Surrogate-model predictions

ML-estimated r²SCAN+rVV10 predicts that platinum tetrafluoride (100) (Fdd2) with a molybdenum diselenide (0001) (P63/mmc) overlayer has a work per unit area to separate the interface into two free surfaces of 0.6 J/m². ML-estimated r²SCAN+rVV10 gives the titanium carbide (001) (rock salt structure)–strontium(111) interface (remark: this method has passed no lab check, and failed one on pairs that react) a reversible work per unit area to separate the interface into two free surfaces of 1.4 J/m². ML-estimated r²SCAN+rVV10 gives triiron aluminide (100) (Fm-3m) with a thallium(10-10) (P63/mmc) overlayer a work per unit area to separate the interface into two free surfaces of 2 J/m². ML-estimated r²SCAN+rVV10 gives potassium chloride (110) (Fm-3m) with a molybdenum monoboride (001) (I41/amd) overlayer (remark: this method failed a lab check: work of separation) a work per unit area to separate the interface into two free surfaces of 0.5 J/m². ML-estimated r²SCAN+rVV10 predicts that Pm-3m NbRh3(110) on P42/mnm Ti2N(111) has a work per unit area to separate the interface into two free surfaces of 5 J/m². ML-estimated r²SCAN+rVV10 predicts that P63/mmc Cr2AlC(10-10) on F-43m BeTe(110) (remark: this method failed a lab check: work of separation) has a work per unit area to separate the interface into two free surfaces of 0.7 J/m². ML-estimated r²SCAN+rVV10 predicts that Li2CeP2(0001) (P-3m1) with an iron rhodium (111) (Pm-3m) overlayer (remark: this method failed a lab check: work of separation) has a work per unit area to separate the interface into two free surfaces of 2.3 J/m². ML-estimated r²SCAN+rVV10 gives V8N(110) (P42/mnm) with a silver subfluoride (01-11) (P-3m1) overlayer a work per unit area to separate the interface into two free surfaces of 3.5 J/m². ML-estimated r²SCAN+rVV10 gives zirconium diboride (10-11) (P6/mmm) with a tantalum diboride (0001) (P6/mmm) overlayer a work per unit area to separate the interface into two free surfaces of 4.6 J/m². ML-estimated r²SCAN+rVV10 predicts that CuRhO2(01-12) (R-3m) with a silver(111) (Fm-3m) overlayer (remark: this method failed a lab check: work of separation) has a work per unit area to separate the interface into two free surfaces of 1.6 J/m². ML-estimated r²SCAN+rVV10 predicts that V3Sb(110) (Pm-3n) with a Sc5Si3(10-10) (P63/mcm) overlayer has a work per unit area to separate the interface into two free surfaces of 4.2 J/m². ML-estimated r²SCAN+rVV10 predicts that lithium telluride (111) (Fm-3m) with a ZrNi3(0001) (P63/mmc) overlayer (remark: this method failed a lab check: work of separation) has a work per unit area to separate the interface into two free surfaces of 1.1 J/m². ML-estimated r²SCAN+rVV10 predicts that Gd3NbO7(100) (Cmcm) with a zinc telluride (110) (F-43m) overlayer has a work per unit area to separate the interface into two free surfaces of 0.9 J/m². ML-estimated r²SCAN+rVV10 gives Cu2CdSiS4(010) (Pmn21) with a lutetium niobate (22-1) (C2/c) overlayer a work per unit area to separate the interface into two free surfaces of 0.7 J/m². ML-estimated r²SCAN+rVV10 gives Fm-3m Pd(100) on Fm-3m LuS(100) a work per unit area to separate the interface into two free surfaces of 3.7 J/m². ML-estimated r²SCAN+rVV10 predicts that indium phosphide (111)A (F-43m) with a CaMg2Bi2(0001) (P-3m1) overlayer has a work per unit area to separate the interface into two free surfaces of 1 J/m². ML-estimated r²SCAN+rVV10 gives bismuth(0001) (R-3m) with a molybdenum(110) (Im-3m) overlayer a work per unit area to separate the interface into two free surfaces of 1.5 J/m². ML-estimated r²SCAN+rVV10 gives cesium lead chloride (100) (Pm-3m) with a ZrPtGe(100) (Pnma) overlayer (remark: this method failed a lab check: work of separation) a work per unit area to separate the interface into two free surfaces of 1.9 J/m². ML-estimated r²SCAN+rVV10 predicts that ZrRu(111) (Pm-3m) with a Nb5N6(0001) (P63/mcm) overlayer has a work per unit area to separate the interface into two free surfaces of 3.4 J/m². ML-estimated r²SCAN+rVV10 gives osmium(10-10) (P63/mmc) with a NbPd3(101) (I4/mmm) overlayer a work per unit area to separate the interface into two free surfaces of 6.1 J/m². ML-estimated r²SCAN+rVV10 gives Fm-3m TiC(100) on Fm-3m PaN(111) a work per unit area to separate the interface into two free surfaces of 3.5 J/m². ML-estimated r²SCAN+rVV10 predicts that silver indium sulfide (110) (I-42d) with a cadmium uranate (010) (Cmmm) overlayer has a work per unit area to separate the interface into two free surfaces of 0.6 J/m². ML-estimated r²SCAN+rVV10 predicts that cesium lead bromide (100) (Pm-3m) with a nickel monoaluminide (110) (Pm-3m) overlayer (remark: this method failed a lab check: work of separation) has a work per unit area to separate the interface into two free surfaces of 0.5 J/m². ML-estimated r²SCAN+rVV10 gives barium hydride chloride (101) (P4/nmm) with a SrCuAs(10-10) (P63/mmc) overlayer a work per unit area to separate the interface into two free surfaces of 1.1 J/m².